{"compound": "Ag2 O1", "space_group": "Cmcm", "system": "(021) surface, from the bulk band edges", "method": "ML-r2SCAN", "ionization potential (IP) [eV]": 5.3}
{"compound": "CuC4P2H4Br2", "space_group": "C2/m", "system": "(100) surface, from the bulk band edges", "method": "ML-r²SCAN+rVV10", "ionization potential (IP) [eV]": 5.5}